Estimates for ideal, clean interfaces

cubic CaTe(100) with a stannite-type Cu₂CdGeTe₄(001) overlayer / ML-predicted r2SCAN+rVV10 / ideal work of separation (W_sep) 0.6 J/m²
m-LaVO₄(010) with a hexagonal Tm(101̄1) overlayer / ML-predicted r2SCAN+rVV10 (remark: this method failed a lab check: work of separation) / ideal work of separation (W_sep) 2.4 J/m²
orthorhombic TiSi(110) with a tetragonal Mo₂N(101) overlayer / ML-predicted r2SCAN+rVV10 / ideal work of separation (W_sep) 4.4 J/m²
Fm-3m Tl2PtCl6(100) on F-43m BAs(100) / ML-predicted r2SCAN+rVV10 / ideal work of separation (W_sep) 0.6 J/m²
face-centered cubic Pt(111) with a trigonal TiTe₂(0001) overlayer / ML-predicted r2SCAN+rVV10 / ideal work of separation (W_sep) 1.5 J/m²
tetragonal NbP(001) with an orthorhombic WTe₂(001) overlayer / ML-predicted r2SCAN+rVV10 / ideal work of separation (W_sep) 1.8 J/m²
tetragonal MgAs₄(101) with a cubic TlBr(100) overlayer / ML-predicted r2SCAN+rVV10 / ideal work of separation (W_sep) 0.4 J/m²
cubic ZrRu(111) with a hexagonal Ta₄AlC₃(0001) overlayer / ML-predicted r2SCAN+rVV10 / ideal work of separation (W_sep) 4.6 J/m²